ML-r²SCAN+D3 predicts that amorphous As0.08Sb0.08Se0.84 (remark: a learned potential made the glass) has a predicted band gap excluding tail states of 1.4 eV. ML-r²SCAN+D3 predicts that amorphous Ge0.32Sb0.13S0.55 (remark: a learned potential made the glass) has a predicted band gap excluding tail states of 1.8 eV. ML-HSE06 gives amorphous silicon magnesium yttrium oxynitride (Mg/(Si+Mg+Y) = 0.31, Y/(Si+Mg+Y) = 0.23, N/(N+O) = 0.28) (remark: a learned potential made the glass) a predicted bandgap energy with band tails included of 4.3 eV. ML-r²SCAN+D3 gives amorphous Si0.09As0.08Te0.35Se0.48 (remark: a learned potential made the glass) a predicted band gap excluding tail states of 1.3 eV. ML-r²SCAN gives amorphous gallium lanthanum titanium oxynitride (La/(Ga+La+Ti) = 0.21, Ti/(Ga+La+Ti) = 0.04, N/(N+O) = 0.2) (remark: a learned potential made the glass) a predicted bandgap energy with band tails included of 2.8 eV. ML-HSE06 gives amorphous Ga0.73Y0.22La0.05O1.5 (remark: a learned potential made the glass) a predicted bandgap energy with band tails included of 4.5 eV. ML-r²SCAN+D3 gives amorphous Se33Ga14S38Te15 (remark: a learned potential made the glass) a predicted band gap excluding tail states of 1.1 eV. ML-HSE06 gives amorphous Ge22Te68Se10 (remark: a learned potential made the glass) a predicted band gap excluding tail states of 1.3 eV. ML-r²SCAN+D3 gives amorphous Sb0.16Te0.23Se0.61 (remark: a learned potential made the glass) a predicted band gap excluding tail states of 1.0 eV. ML-HSE06 predicts that amorphous Al0.16Sb0.17Te0.67 (remark: a learned potential made the glass) has a predicted band gap excluding tail states of 1.4 eV. ML-HSE06 predicts that amorphous Ge0.16Se0.28S0.56 (remark: a learned potential made the glass) has a predicted band gap excluding tail states of 2.8 eV. ML-r²SCAN gives amorphous Ta0.61Sr0.25Ga0.08Ti0.06O2.015 (remark: a learned potential made the glass) a predicted bandgap energy with band tails included of 3.7 eV. ML-HSE06 predicts that amorphous silicon lanthanum oxynitride (La/(Si+La) = 0.1, N/(N+O) = 0.2) (remark: a learned potential made the glass) has a predicted bandgap energy with band tails included of 4.7 eV. ML-HSE06 gives amorphous Si83Ti13Sc4 oxynitride with 10% N (remark: a learned potential made the glass) a predicted bandgap energy with band tails included of 3.8 eV. ML-HSE06 gives amorphous scandium silicon oxynitride (Si/(Sc+Si) = 0.33, N/(N+O) = 0.17) (remark: a learned potential made the glass) a predicted bandgap energy with band tails included of 4.4 eV. ML-HSE06 gives amorphous Si0.43Mg0.37Sc0.11Y0.09O1.53 (remark: a learned potential made the glass) a predicted bandgap energy with band tails included of 5.6 eV. ML-r²SCAN gives amorphous Ge71Y29 oxynitride with 13% N (remark: a learned potential made the glass) a predicted bandgap energy with band tails included of 3.2 eV. ML-r²SCAN predicts that amorphous B0.7Ta0.21La0.09O1.71 (remark: a learned potential made the glass) has a predicted bandgap energy with band tails included of 3.8 eV. ML-r²SCAN gives amorphous Mg0.57Si0.26La0.17O1.345 (remark: a learned potential made the glass) a predicted bandgap energy with band tails included of 4.1 eV. ML-r²SCAN+D3 predicts that amorphous As21Si7Te58S14 (remark: a learned potential made the glass) has a predicted band gap excluding tail states of 1.1 eV. ML-HSE06 predicts that amorphous Ge0.06Sb0.18Te0.76 (remark: a learned potential made the glass) has a predicted band gap excluding tail states of 1.1 eV. ML-HSE06 predicts that amorphous Ge0.27Si0.25Sb0.11Te0.2Se0.17 (remark: a learned potential made the glass) has a predicted band gap excluding tail states of 1.5 eV. ML-HSE06 gives amorphous Se95Sc5 oxide (remark: a learned potential made the glass) a predicted bandgap energy with band tails included of 4.2 eV. ML-HSE06 gives amorphous Sr56Si38Ti6 oxide (remark: a learned potential made the glass) a predicted bandgap energy with band tails included of 5.0 eV.